Estimates for ideal, clean interfaces

Calculations on the NbRh3 (111)/YFeO3 (110) interface with ML-predicted r2SCAN+rVV10 (remark: this method failed a lab check: work of separation) yield an ideal work of separation of 2.46 J/m².
With ML-predicted r2SCAN+rVV10, we obtain for the BaPd (111)/CaHBr (001) interface (remark: this method failed a lab check: work of separation) an ideal work of separation of 0.3 J/m².